Estimated by a model fitted to DFT

{"compound": "FeAl3Si2(001) grown on Sr3Ti2O7(001)", "method": "estimated r²SCAN+rVV10", "remark": "this method failed a lab check: work of separation", "work of separation [J m⁻²]": 1.5}
{"compound": "TaN(10-10) [P-62m] grown on Pt3Ge2(101)", "method": "estimated r²SCAN+rVV10", "work of separation [J m⁻²]": 3.1}
{"compound": "K(110)/KCl(110) (rock salt type)", "method": "estimated r²SCAN+rVV10", "remark": "this method failed a lab check: a work of adhesion's change between two substrates", "work of separation [J m⁻²]": 0.3}
{"compound": "Sc3InN(100) grown on CoSi(110)", "method": "estimated r²SCAN+rVV10", "work of separation [J m⁻²]": 3.2}
{"compound": "Fm-3m PtIn2(111) on Fm-3m HfB12(111)", "method": "estimated r²SCAN+rVV10", "work of separation [J m⁻²]": 2.1}
{"compound": "P63/mmc Co(0001) on Pna21 ZnSiN2(100)", "method": "estimated r²SCAN+rVV10", "remark": "this method failed a lab check: work of separation", "work of separation [J m⁻²]": 2.5}
{"compound": "La(111)/HfGeO4(112) (scheelite type)", "method": "estimated r²SCAN+rVV10", "remark": "this method failed a lab check: a work of adhesion's change between two substrates", "work of separation [J m⁻²]": 2.8}
{"compound": "LaRu2(100) grown on Ba2NF(10-14)", "method": "estimated r²SCAN+rVV10", "remark": "this method failed a lab check: work of separation", "work of separation [J m⁻²]": 1.8}
{"compound": "Cu(110) grown on ScCl3(0001)", "method": "estimated r²SCAN+rVV10", "remark": "this method failed a lab check: work of separation", "work of separation [J m⁻²]": 0.4}
{"compound": "RuSb2(010) grown on BaSb2O6(11-20)", "method": "estimated r²SCAN+rVV10", "work of separation [J m⁻²]": 1.2}
{"compound": "CrO2(101) grown on Ni3B(010)", "method": "estimated r²SCAN+rVV10", "work of separation [J m⁻²]": 3.4}
{"compound": "ScRh3(100) grown on Cs(100)", "method": "estimated r²SCAN+rVV10", "work of separation [J m⁻²]": 1.4}